# Surrogate-model predictions for known or invented materials

Q: What does ML-HSE06 give for monoclinic MoAl2O6 (No. 5)?
A: The high-frequency dielectric constant is 2.81.

Q: What does ML-HSE06 give for orthorhombic Fr2CoSiBi2S7 (No. 72)?
A: The high-frequency dielectric constant is 5.51.

Q: What does ML-r2SCAN give for Sr4Ga(CN2)N3 (P21/c)?
A: The high-frequency dielectric constant is 4.77.

Task: estimate the ML-HSE06 result for monoclinic MgW2O12P2 (No. 14).
Answer: high-frequency dielectric constant 3.19

Q: What does ML-r2SCAN give for tetragonal Bi2Ca4S (No. 139)?
A: The high-frequency dielectric constant ε∞ (r2SCAN) is 9.4.

Q: What does ML-r2SCAN give for orthorhombic YCd2AgS4 (No. 31)?
A: The high-frequency dielectric constant is 5.34.

Q: What does ML-HSE06 give for orthorhombic ordered Mg0.25Cd0.25Hg0.5Se (No. 49)?
A: The high-frequency dielectric constant is 6.67.

Q: What does ML-HSE06 give for cubic MoTaCa2O6 (No. 225)?
A: The high-frequency dielectric constant is 5.08.